Machine-learning estimates, not calculations

ML-estimated HSE predicts that nickel substituting for tungsten next to lithium at an interstitial site in 2H-WSe<sub>2</sub> (P6<sub>3</sub>/mmc) has a pair binding energy (neutral pair from neutral constituents, energy cost of separating the pair) of 1.32 eV.

ML-estimated HSE gives beryllium at an interstitial site next to fluorine at an interstitial site in zincblende GaP (remark: shallow levels aren't counted) an E(+1/-1) - E<sub>VBM</sub> of 1.7 eV.

surrogate r²SCAN predicts that Ta migration by the interstitial mechanism in LaAlO3 (R-3c) (rhombohedral, charge +1) has a migration barrier of 1.52 eV.

surrogate HSE gives silver substituting for hafnium next to carbon substituting for oxygen in monoclinic HfO<sub>2</sub> (P2<sub>1</sub>/c) a pair binding energy (Ag<sub>Hf</sub> (q = -3) + C<sub>O</sub> (q = +4) ⇌ (Ag<sub>Hf</sub>–C<sub>O</sub>) (q = +1), energy cost of separating the pair) of 4.36 eV.

ML-estimated HSE gives rhenium substituting for tin next to tellurium substituting for oxygen in rutile SnO<sub>2</sub> (remark: shallow levels aren't counted) an E<sub>CBM</sub> - E(+3/+2) of 1.1 eV.

surrogate HSE predicts that an oxygen vacancy defect next to beryllium at an interstitial site in cubic In<sub>2</sub>O<sub>3</sub> (remark: shallow levels aren't counted) has an E(+4/+2) - E<sub>VBM</sub> of 1.88 eV.

estimated HSE predicts that bismuth substituting for silicon next to sulfur substituting for carbon in 4H-SiC (P6<sub>3</sub>mc) has a pair binding energy (Bi<sub>Si</sub> (q = -1) + S<sub>C</sub> (q = +1) ⇌ (Bi<sub>Si</sub>–S<sub>C</sub>) (q = 0), energy cost of separating the pair) of 1.24 eV.

ML-estimated r²SCAN predicts that migration of the manganese interstitial in zircon-type HfSiO<sub>4</sub> (I4<sub>1</sub>/amd) (charge state 0) has a migration barrier of 0.55 eV.

surrogate HSE predicts that Sc on Ga's site next to Sn on Ga's site in InGaZnO4 (P2/m) (an ordered alloy) has a pair binding energy (neutral pair from neutral constituents, energy cost of separating the pair) of 0.04 eV.

ML-predicted HSE predicts that calcium substituting for zirconium next to hafnium substituting for zirconium in monoclinic ZrO<sub>2</sub> (P2<sub>1</sub>/c) has a pair binding energy (neutral pair from neutral constituents, energy cost of separating the pair) of 0.02 eV.

surrogate HSE gives migration of the arsenic interstitial in wurtzite AlN (P6<sub>3</sub>mc) (charge state +3) a migration barrier of 1.93 eV.

ML-predicted HSE predicts that phosphorus at a substitutional site next to lithium at an interstitial site in α-Ge has a pair binding energy (Fermi level at the conduction band minimum, energy cost of separating the pair) of 0.02 eV.

ML-estimated HSE gives cobalt at an interstitial site next to hydrogen at an interstitial site in diamond cubic Si a pair binding energy (Co<sub>i</sub> (q = +1) + H<sub>i</sub> (q = -1) ⇌ (Co<sub>i</sub>–H<sub>i</sub>) (q = 0), energy cost of separating the pair) of 1.27 eV.

ML-HSE gives sodium substituting for gallium next to zinc substituting for gallium in monoclinic Ga<sub>2</sub>O<sub>3</sub> a pair binding energy (neutral pair from neutral constituents, energy cost of separating the pair) of 0.75 eV.

surrogate HSE predicts that arsenic substituting for nitrogen next to tantalum substituting for gallium in wurtzite GaN has a pair binding energy (As<sub>N</sub> (q = 0) + Ta<sub>Ga</sub> (q = +2) ⇌ (As<sub>N</sub>–Ta<sub>Ga</sub>) (q = +2), energy cost of separating the pair) of 0.13 eV.

ML-estimated HSE predicts that fluorine substituting for arsenic next to tin substituting for gallium in zincblende GaAs (F-43m) (remark: shallow levels aren't counted) has an E(+3/+1) - E<sub>VBM</sub> of 0.05 eV.

ML-r²SCAN gives migration of the tantalum interstitial in cuprite Cu<sub>2</sub>O (Pn-3m) (charge state +5) a migration barrier of 1.25 eV.

ML-predicted HSE gives silicon substituting for boron next to zirconium substituting for boron in cubic BAs (F-43m) (remark: shallow levels aren't counted) an E(+1/0) - E<sub>VBM</sub> of 1.77 eV.

ML-estimated HSE gives beryllium substituting for titanium next to lanthanum substituting for strontium in tetragonal SrTiO<sub>3</sub> (I4/mcm) a pair binding energy (neutral pair from neutral constituents, energy cost of separating the pair) of 2.42 eV.

ML-HSE gives Sc on Hf's site next to interstitial Li in HfZrO4 (Pc) (an ordered alloy) (remark: shallow levels aren't counted) an E(+1/0) - E<sub>VBM</sub> of 0.53 eV.

surrogate r²SCAN gives Zr migration by the vacancy mechanism in TaC (Fm-3m) (rock-salt, on Ta's site, paired with a vacancy of Ta) a migration barrier of 5.11 eV.

ML-HSE predicts that copper substituting for titanium next to yttrium substituting for titanium in anatase TiO<sub>2</sub> has a pair binding energy (neutral pair from neutral constituents, energy cost of separating the pair) of 0.77 eV.

ML-HSE predicts that Cd on Si's site next to F on O's site in Si2N2O (Cmc21) has a pair binding energy (Cd<sub>Si</sub> (q = -1) + F<sub>O</sub> (q = +1) ⇌ (Cd<sub>Si</sub>–F<sub>O</sub>) (q = 0), energy cost of separating the pair) of 2.11 eV.

ML-estimated HSE predicts that hafnium substituting for zinc next to manganese substituting for zinc in cubic ZnSe has a pair binding energy (Hf<sub>Zn</sub> (q = +2) + Mn<sub>Zn</sub> (q = 0) ⇌ (Hf<sub>Zn</sub>–Mn<sub>Zn</sub>) (q = +2), energy cost of separating the pair) of 0.21 eV.